Learned estimates of DFT results (not calculations):

trigonal MnAcAsO6 [P312] / ML-r2SCAN+U (remark: without LO-TO splitting) / highest Γ-point phonon frequency: 718 cm-1